## AsCaO₅Tm [Ama2]
ML-r²SCAN+rVV10 results
G: 55 GPa